Machine-learning estimates, not calculations

estimated r²SCAN+rVV10 run on P3̄1c Ti₃O (101̄0) covered by Pm3̄m HoTl (110) finished: work of separation (WoS) = 2.7 J m-2
estimated r²SCAN+rVV10 run on Fm-3m Al(111) on P21/c ZnAs2(100) (remark: this method failed a lab check: work of separation) finished: work of separation (WoS) = 0.9 J m-2
estimated r²SCAN+rVV10 run on Cmcm Pd₃Te₂ (110) covered by P4/mmm CoPt (001) finished: work of separation (WoS) = 2.9 J m-2
estimated r²SCAN+rVV10 run on R3̄m B₆P (101̄1) covered by Fddd SrN₆ (011) finished: work of separation (WoS) = 1.6 J m-2
estimated r²SCAN+rVV10 run on Fm3̄m TaN (100) covered by Pm3̄m CuAu₃ (100) finished: work of separation (WoS) = 2.2 J m-2
estimated r²SCAN+rVV10 run on Sr (001)/RhSi (001) (FeSi type) interface (remark: this method has passed no lab check, and failed one on pairs that react) finished: interfacial cleavage energy = 2.1 J m-2
estimated r²SCAN+rVV10 run on P6₃mc GaN (101̄0) covered by Pn3̄m Ag₂O (100) finished: work of separation (WoS) = 1.9 J m-2
estimated r²SCAN+rVV10 run on Fd-3m C(110) on Pbcm TlF(100) finished: work of separation (WoS) = 0.5 J m-2
estimated r²SCAN+rVV10 run on R3m Ga₃PO₇ (112̄0) covered by Cmce KO (110) finished: work of separation (WoS) = 1.6 J m-2
estimated r²SCAN+rVV10 run on I4/mmm Gd₂BiO₂ (001) covered by Pm3̄m VIr₃ (111) finished: work of separation (WoS) = 3.5 J m-2
estimated r²SCAN+rVV10 run on Fm3̄m VN (100) covered by F4̄3m NiMnSb (111) finished: work of separation (WoS) = 2.6 J m-2
estimated r²SCAN+rVV10 run on P6₃mc ZnO (112̄0) covered by I4/mmm Y₂BiO₂ (001) (remark: this method failed a lab check: work of separation) finished: work of separation (WoS) = 2.5 J m-2